ML-r²SCAN predicts that a neutral oxygen monovacancy in Bi2O9S2 (P-1) (O-rich) has a formation energy of 2.38 eV. ML-r²SCAN gives a neutral sulfur monovacancy in Zn16HgMg7S24 (Pm) (S-rich) a formation energy of 2.46 eV. ML-r2SCAN+U gives a neutral vanadium monovacancy in VSrO3 (P21/m) (V-rich) a formation energy of 5.83 eV. ML-r²SCAN predicts that a neutral terbium monovacancy in ZnRh2Tb2 (C2/c) (Tb-rich) has a formation energy of 3.26 eV.